{"compound": "amorphous B0.7Zn0.3O1.35 on InP", "method": "ML-r2SCAN with hybrid band edges", "remark": "a learned potential made the glass; this method failed a lab check", "electron tunneling barrier [eV]": 3.17}